Machine-learning estimates, not calculations

Task: estimate the surrogate r²SCAN+rVV10 result for cubic FeRh(110)/rhombohedral BiI₃(01-12) (remark: this method failed a lab check: work of separation).
Answer: ideal work of separation (W_sep) 1.2 J/m^2

Task: estimate the surrogate r²SCAN+rVV10 result for orthorhombic Y₃TaO₇(100)/orthorhombic Y₃GaO₆(110).
Answer: ideal work of separation (W_sep) 1.69 J/m^2

Q: What does surrogate r²SCAN+rVV10 give for orthorhombic V₂C(010)/hexagonal SrPd₅(11-21)?
A: The ideal work of separation (W_sep) is 3.84 J/m^2.

Task: estimate the surrogate r²SCAN+rVV10 result for B2 YAg(110)/monoclinic Cu₂SiS₃(010) (remark: this method failed a lab check: work of separation).
Answer: ideal work of separation (W_sep) 2.19 J/m^2

Q: What does surrogate r²SCAN+rVV10 give for hexagonal Tm(10-10)/CsCl-type HoHg(100)?
A: The ideal work of separation (W_sep) is 2.62 J/m^2.

Task: estimate the surrogate r²SCAN+rVV10 result for hexagonal YGa₂(11-20)/trigonal MgCl₂(0001) (remark: this method failed a lab check: work of separation).
Answer: ideal work of separation (W_sep) 0.21 J/m^2

Q: What does surrogate r²SCAN+rVV10 give for B₂₇-TiB(001)/orthorhombic BaCeO₃(001) (remark: this method failed a lab check: work of separation)?
A: The ideal work of separation (W_sep) is 2.79 J/m^2.

Q: What does surrogate r²SCAN+rVV10 give for tetragonal Sn(110)/α-Al(100)?
A: The ideal work of separation (W_sep) is 1.34 J/m^2.

Task: estimate the surrogate r²SCAN+rVV10 result for orthorhombic SiS₂(010)/tetragonal Cu₂ZnGeSe₄(001).
Answer: ideal work of separation (W_sep) 0.4 J/m^2

Task: estimate the surrogate r²SCAN+rVV10 result for Pnnm CrB4(100) on I4/mmm Sr2ZnN2(001) (remark: this method failed a lab check: work of separation).
Answer: ideal work of separation (W_sep) 2.59 J/m^2

Q: What does surrogate r²SCAN+rVV10 give for tetragonal Hf₂Si(101)/tetragonal FeNi(101)?
A: The ideal work of separation (W_sep) is 3.64 J/m^2.

Q: What does surrogate r²SCAN+rVV10 give for trigonal Ta₂C(0001)/cubic ZrRu(110)?
A: The ideal work of separation (W_sep) is 5.12 J/m^2.

Q: What does surrogate r²SCAN+rVV10 give for cubic Bi₄Si₃O₁₂(100)/rhombohedral KLaO₂(10-14)?
A: The ideal work of separation (W_sep) is 0.57 J/m^2.

Task: estimate the surrogate r²SCAN+rVV10 result for P42/mnm GeO2(100) on I4/mmm Rb2HgO2(101).
Answer: ideal work of separation (W_sep) 0.32 J/m^2

Q: What does surrogate r²SCAN+rVV10 give for Pnma SrRuO3(010) on Pnnm CrB4(101)?
A: The ideal work of separation (W_sep) is 3.35 J/m^2.

Q: What does surrogate r²SCAN+rVV10 give for I41/amd TbPO4(100) on P21/c CaTiSiO5(100)?
A: The ideal work of separation (W_sep) is 0.88 J/m^2.